In₃Mg₂₀Sr₆ (space group R3̄m) was studied in ML-r2SCAN, where its DOS at E_F equals 0.479 per eV per atom.
Within ML-r2SCAN, B₄CaGe₈O₂₈PdSr₄ (space group Fmm2) is found to have an estimated direct band gap of 2.25 eV.
AlGaMgS₄ (space group Cc) was studied in ML-r²SCAN and r²SCAN+rVV10, where its ionic dielectric constant equals 2.95.
La₄N₂SSn (space group P6̄m2) was studied in ML-r2SCAN, where its C44 equals 44.1 GPa.
ordered MgGeSb₁.₅P₀.₅ (space group C2) (at 300 kelvin) was studied in ML-r2SCAN, where its 50% quantile of the κ_L-weighted phonon frequency distribution equals 34.9 cm-1.
ordered Hf₁.₅Zr₀.₅ScCoN (space group P4/mmm) was studied in ML-r2SCAN, where its product of electrical resistivity ρ and carrier mean free path λ equals 23.4 ×10⁻¹⁶ Ω m².
Within ML-r2SCAN, HgIn₂Sn (space group P6₃/mmc) is found to have an interband ε_2 at 1.25 eV of 51.9.
Mg2Ni4CuSb (space group R-3m) was studied in ML-r2SCAN, where its R at λ = 550 nm equals 47.3 %.
Within ML-r²SCAN + SOC, Bi₂O₆Sr₃ (space group I4/mmm) is found to have a r²SCAN bandgap including SOC of 0.61 eV.
Within ML-r²SCAN+rVV10, Tl₂S₅ (thallium pentasulfide) (space group C2/m) is found to have an estimated E_g^dir (with SOC) of 1.02 eV.
K(110) deposited on S-terminated Ti₂SC(0001) was studied in ML-r²SCAN+rVV10, where its separation between the metal and substrate slabs equals 2.34 Å.
La10AlIn2GaIr2 (space group I4/mcm) was studied in ML-LDA, where its magnetic moment equals 0.000 Bohr magnetons per atom.